Neural-network predictions:

Compound, Theory, Remark, Electron barrier from the first layer into the second [eV]
NaNbO3–BaSnO3 heterointerface grown on KTaO3(001), an ML model of a dielectric-dependent hybrid with spin–orbit coupling, this method failed a lab check, -0.05